Task: estimate the ML model of the study of adsorption in HSE06 (starting from r2SCAN's structures) result for the (001) surface plane of yttrium tungsten oxide Y2WO6 [P42/mnm].
Answer: adsorption energy of NH3 by HSE06 -1.06 eV

Task: estimate the ML-r2SCAN+rVV10 result for a neutral Bi vacancy in Zn8As7Bi [F-43m] (Bi-rich growth conditions).
Answer: formation energy 1.88 eV

Task: estimate the ML-r2SCAN+rVV10 with HSE06 band edges result for the Na2S(110)/LaFeO3(100) interface.
Answer: valence offset (film less substrate) 0.39 eV

Q: What does ML-r2SCAN with HSE06's shift give for Ge27Sb23Se24Te26 glass (remark: a learned potential made the glass; this method failed a lab check)?
A: The predicted Tauc gap is 0.62 eV.

Q: What does ML-r2SCAN meta-GGA give for the amorphous SiO2/HfO2 interface modified by an oxide layer of 50 at.% W and 50 at.% Tm on a cation basis (remark: a learned potential made the glass; this method failed a lab check; the HfO2 is largely crystalline)?
A: The threshold shift is -0.103 V.

Task: estimate the ML-r2SCAN+rVV10 result for Al0.78Ge0.15Ga0.07O1.575 glass (remark: a learned potential made the glass).
Answer: formation energy -2.88 eV/atom

Task: estimate the ML-r2SCAN meta-GGA result for the copper barium platinum oxide CuBaPtO4 [Imma].
Answer: formation energy -1.36 eV per atom

Task: estimate the ML-r2SCAN on a learned potential's paths result for Bi vacancy hopping in silver bismuth scandium sulfide Ag2BiScS4 [P2/m] (ion charge: 1, path: the easiest).
Answer: migration barrier 1.18 eV

Q: What does ML-r2SCAN+rVV10 give for the intermetallic Nb3Ag4Zn2 (130) surface [Cccm]?
A: The surface energy is 1.85 J/m².

Q: What does ML-r2SCAN meta-GGA give for the actinium lanthanum aluminum nitride AcLaAl2N4 [I-42d]?
A: The bulk modulus is 135 GPa.

Task: estimate the ML-r2SCAN+rVV10 with HSE06 band edges result for V3B4(110) on Ba3GeO(010) (remark: this method failed a lab check).
Answer: electron barrier 0.66 eV

Q: What does ML-PBE0 give for the yttrium aluminum oxide YAl31O48 [R3]?
A: The predicted band gap is 8.07 eV.

Task: estimate the ML-r2SCAN meta-GGA result for Mg2Al2O5 [Cmcm] (remark: without LO-TO splitting).
Answer: highest zone-center phonon frequency 843 cm⁻¹

Task: estimate the ML-r2SCAN and r2SCAN+rVV10 result for the lead bismuth sulfide PbBi6S10 [R-3m].
Answer: electronic permittivity 12.1

Task: estimate the ML-r2SCAN meta-GGA result for Al0.75Si0.14Hf0.07Y0.04O1.605 glass (remark: a learned potential made the glass).
Answer: static dielectric constant 8.9

Task: estimate the ML-r2SCAN with HSE06 band edges result for a H-on-N antisite in C20H18N4 [P-1] (remark: further charges may be stable).
Answer: transition level above valence band (+1/0) 0.36 eV

Task: estimate the ML-r2SCAN+rVV10 with HSE06 band edges result for P63/mmc Hf(10-10) on R3m RbIO3(11-20) (remark: this method failed a lab check).
Answer: electron barrier 1.31 eV

Q: What does ML-r2SCAN+rVV10 give for the (211) surface of ZrRh3 [Pm-3m]?
A: The work function is 4.32 eV.

Q: What does ML-r2SCAN+rVV10 with HSE06 band edges give for Zr replacing In in ordered InAs0.5P0.5 [I-42d] (in the growth limit that most favours this defect) (remark: further charges may be stable)?
A: The formation energy with Fermi level in mid gap is 1.72 eV.

Q: What does ML-r2SCAN+rVV10 give for BaThF6 [R-3m]?
A: The predicted band gap is 7.22 eV.

Task: estimate the ML-HSE06 with spin–orbit coupling result for In0.3125Al0.6875P/GaAs0.375P0.625 on Al0.75Ga0.25P(001) (remark: this method failed a lab check).
Answer: hole barrier from the first layer into the second -0.53 eV

Q: What does ML-r2SCAN meta-GGA give for Na4NPS2 [P2/m]?
A: The predicted band gap is 1.99 eV.

Q: What does ML-r2SCAN+rVV10 with HSE06 band edges give for Mo(110) on CuBr(110) (remark: this method failed a lab check)?
A: The electron barrier is 0.91 eV.

Task: estimate the ML-r2SCAN+rVV10 result for PtS2 monolayer contacted by Ir(110).
Answer: unrelaxed work of separation 2.30 J/m²

Task: estimate the ML-r2SCAN+rVV10 with HSE06 band edges result for Cmcm La3TaO7(110) on P-3m1 Mg3Sb2(10-11).
Answer: valence offset (film less substrate) -3.29 eV

Q: What does an ML model of a dielectric-dependent hybrid with spin–orbit coupling give for the junction between BiGaO3 and PbTiO3, (001) orientation, at the in-plane lattice constant of AgNbO3 (remark: this method failed a lab check)?
A: The electron barrier from the first layer into the second is -0.50 eV.

Task: estimate the ML-r2SCAN+U, with HSE06's ε∞ result for the barium copper molybdenum oxide Ba2CuMoO6 [Cmc21].
Answer: static dielectric constant 19.7

Task: estimate the ML-r2SCAN meta-GGA result for La17O21N3 [P1].
Answer: electronic permittivity by r2SCAN 4.54

Task: estimate the ML-r2SCAN meta-GGA result for intermetallic ScTi4MnAg2 [Pmmn].
Answer: predicted band gap 0.00 eV

Task: estimate the ML-r2SCAN meta-GGA result for PaAl3CoNiPtRh [P21/m].
Answer: formation energy -0.79 eV per atom

Q: What does ML-r2SCAN+rVV10 give for ScTlB14TeSe6 [P1]?
A: The hole mass is 0.69 m_e.

Task: estimate the ML-r2SCAN and r2SCAN+rVV10 result for the manganese indium bromide MnInBr3 [Pnma].
Answer: electronic permittivity 4.94